Within ML-DFT-r2SCAN, a stack with a mixed oxide of gallium (75%) and polonium (25%) between amorphous SiO$_{2}$ and amorphous HfO$_{2}$ (remark: a learned potential made the glass; this method failed a lab check; the HfO2 is largely crystalline) is found to have a V$_{th}$ shift of -0.291 V.
Within ML-DFT-r2SCAN, a stack with a mixed oxide of silver (50%) and thulium (50%) between amorphous SiO$_{2}$ and amorphous HfO$_{2}$ (remark: a learned potential made the glass; this method failed a lab check; the HfO2 is largely crystalline) is found to have a V$_{th}$ shift of -0.814 V.
Within ML-DFT-r2SCAN, a stack with a mixed oxide of gallium (75%) and strontium (25%) between amorphous SiO$_{2}$ and amorphous HfO$_{2}$ (remark: a learned potential made the glass; this method failed a lab check; the HfO2 is largely crystalline) is found to have a V$_{th}$ shift of -0.316 V.
amorphous SiO2/HfO2 with an oxide layer of 75% Nd and 25% Ag was studied in ML-DFT-r2SCAN (remark: a learned potential made the glass; this method failed a lab check; the HfO2 is largely crystalline), where its V$_{th}$ shift equals -0.780 V.
Within ML-DFT-r2SCAN, a stack with a mixed oxide of technetium (75%) and cesium (25%) between amorphous SiO$_{2}$ and amorphous HfO$_{2}$ (remark: a learned potential made the glass; this method failed a lab check; the HfO2 is largely crystalline) is found to have a V$_{th}$ shift of -0.843 V.
Within ML-DFT-r2SCAN, a stack with a mixed oxide of yttrium (75%) and lutetium (25%) between amorphous SiO$_{2}$ and amorphous HfO$_{2}$ (remark: a learned potential made the glass; this method failed a lab check; the HfO2 is largely crystalline) is found to have a V$_{th}$ shift of -0.348 V.
a stack with a mixed oxide of phosphorus (75%) and magnesium (25%) between amorphous SiO$_{2}$ and amorphous HfO$_{2}$ was studied in ML-DFT-r2SCAN (remark: a learned potential made the glass; this method failed a lab check; the HfO2 is largely crystalline), where its V$_{th}$ shift equals -0.414 V.
a stack with a mixed oxide of molybdenum (75%) and silver (25%) between amorphous SiO$_{2}$ and amorphous HfO$_{2}$ was studied in ML-DFT-r2SCAN (remark: a learned potential made the glass; this method failed a lab check; the HfO2 is largely crystalline), where its V$_{th}$ shift equals -0.510 V.
a stack with a mixed oxide of cerium (75%) and molybdenum (25%) between amorphous SiO$_{2}$ and amorphous HfO$_{2}$ was studied in ML-DFT-r2SCAN (remark: a learned potential made the glass; this method failed a lab check; the HfO2 is largely crystalline), where its V$_{th}$ shift equals -0.474 V.
Within ML-DFT-r2SCAN, a stack with a mixed oxide of holmium (75%) and scandium (25%) between amorphous SiO$_{2}$ and amorphous HfO$_{2}$ (remark: a learned potential made the glass; this method failed a lab check; the HfO2 is largely crystalline) is found to have a V$_{th}$ shift of -0.303 V.
amorphous SiO2/HfO2 with an oxide layer of 75% Ta and 25% Zr was studied in ML-DFT-r2SCAN (remark: a learned potential made the glass; this method failed a lab check; the HfO2 is largely crystalline), where its V$_{th}$ shift equals -0.155 V.
a stack with a mixed oxide of tantalum (75%) and praseodymium (25%) between amorphous SiO$_{2}$ and amorphous HfO$_{2}$ was studied in ML-DFT-r2SCAN (remark: a learned potential made the glass; this method failed a lab check; the HfO2 is largely crystalline), where its V$_{th}$ shift equals -0.241 V.